ML estimates for real and hypothetical materials (not simulated directly).

[ML-r2SCAN meta-GGA] NaTiOF3 (Ama2) (remark: without LO-TO splitting): highest Γ-point phonon frequency = 834 cm^-1
[ML-r2SCAN+rVV10] Hg2GeSiAs4 (I-4) (remark: without LO-TO splitting): highest Γ-point phonon frequency = 377 cm^-1
[ML-r2SCAN meta-GGA] Er₂Al₆SnS₁₄ (Cc) (remark: without LO-TO splitting): highest Γ-point phonon frequency = 520 cm^-1
[ML-r2SCANh] BaSmCuSe₃ (Cmcm) (remark: without LO-TO splitting): highest Γ-point phonon frequency = 193 cm^-1
[ML-r2SCAN meta-GGA] CaY₃O₂N₂ (C2/m) (remark: without LO-TO splitting): highest Γ-point phonon frequency = 524 cm^-1
[ML-r2SCAN meta-GGA] triniobium germanide (Pm-3n) (remark: without LO-TO splitting): highest Γ-point phonon frequency = 218 cm^-1
[ML-r2SCAN meta-GGA] In₂(TeO₃)₃ (Pnma) (remark: without LO-TO splitting): highest Γ-point phonon frequency = 786 cm^-1
[ML-r2SCAN+U] Ca₂Mg₃Co₁₀O₂₀ (P4₂/mnm) (remark: without LO-TO splitting): highest Γ-point phonon frequency = 741 cm^-1